A machine-learned model estimated all of the following values to approximate the stated functional; they are not calculations or measurements. Some random noise has been added.

With exchange and correlation described by estimated r²SCAN, the bulk-to-interface transfer energy (dopant energy at the best interface site minus that in the semiconductor) for the Zn_i defect at the junction of Ti$_3$Rh$_5$ and SiGe(110) (remark: an idealized interface) is -2.4 eV.
Within the estimated HSE approximation, the association energy for neutral pair from neutral constituents (isolated defects minus complex) for C on Ge's site next to Cu on Si's site in zinc-blende SiGe (F-43m, an ordered alloy) takes the value 0.6 eV.
Result for Mo(110) on Hf-terminated SrHfO$_3$(101) with O at 1 monolayer coverage between them (remark: this method failed a lab check: a work of adhesion's change between two substrates), estimated r2SCAN+rVV10 level, relaxed film-substrate work of separation: 0.9 J/m^2.
Next is the complex formed by a vanadium-on-Zr substitution and Ag in an interstitial position in monoclinic ZrO<sub>2</sub>, where estimated HSE puts the binding energy (positive if they attract) (between neutral defects) at about 1.0 eV.
When the interface between Ir(111) and Ru-terminated RuSi(111) containing Cl at 0.57 monolayer coverage (remark: not checked against measurements) is treated with estimated r²SCAN, the work of separation after relaxation is 0.5 J/m^2.
Based on estimated r²SCAN, the interfacial segregation energy (energy at the preferred interface site, taking the semiconductor interior as zero) for a single Ru interstitial at the interface that Si(111) forms with Ca (fcc) (remark: an idealized interface) is estimated at -0.8 eV.
Here the trapping energy (energy released when the neutral cluster binds one more neutral interstitial) for a vacant site bordered by two In in substitutional positions in α-Ge with interstitial Nb attached is given by estimated HSE as about 2.17 eV.
In estimated r2SCAN+rVV10, the relaxed separation energy per unit area associated with an interface holding Mn at a dose of 1.3e15 cm^-2 between Ru(0001) and corundum-structured In$_2$O$_3$(0001) (remark: this method failed a lab check: a work of adhesion's change between two substrates) is 4.2 J/m^2.
Property: complex binding energy (neutral defects, energy released on pairing); system: the B_i–Co_Si pair in zinc-blende Si0.5Ge0.5 (F-43m, alloy in an ordered configuration); estimated HSE value: 2.53 eV.
